Task: estimate the ML-r²SCAN result for melt-quenched amorphous 90.7SiO2-9.3La2O3 (mol%) (remark: a learned potential made the glass).
Answer: formation energy -3.05 eV/atom

Task: estimate the ML-r²SCAN result for melt-quenched amorphous 32.9Ta2O5-42.9SiO2-10Al2O3-14.3TiO2 (mol%) (remark: a learned potential made the glass).
Answer: formation energy -2.96 eV/atom

Task: estimate the ML-r2SCAN+D3 result for melt-quenched amorphous Ge13Se87 (remark: a learned potential made the glass).
Answer: formation energy -0.02 eV/atom

Q: What does ML-r2SCAN+D3 give for melt-quenched amorphous Ge32Sb34Ga34 (remark: a learned potential made the glass)?
A: The formation energy is -0.17 eV/atom.

Task: estimate the ML-r²SCAN result for amorphous Sb77La23 oxynitride with 40% N (remark: a learned potential made the glass).
Answer: formation energy -1.47 eV/atom

Task: estimate the ML-r²SCAN result for melt-quenched amorphous 58TiO2-42SiO2 (mol%) (remark: a learned potential made the glass).
Answer: formation energy -2.93 eV/atom

Task: estimate the ML-r2SCAN+D3 result for amorphous Ge43Si11Sb8Te27S11 (remark: a learned potential made the glass).
Answer: formation energy 0.02 eV/atom

Q: What does ML-r²SCAN give for melt-quenched amorphous 59.6SiO2-12.4La2O3-18MgO-10.1TiO2 (mol%) (remark: a learned potential made the glass)?
A: The formation energy is -3.14 eV/atom.